Estimates, from a fitted model

Table. ML-estimated Debye temperature [K].
SmSrNiO4 is 407
P0.2Mn0.8 is 426
FePF is 556
Sr3Al3CrAu3 is 212
AlNiO is 496
Lu0.6Sc0.4MnSi is 374
Zr3.7Ti1.3Sn3 is 304
Cs0.01Rb0.99Fe2As2 is 241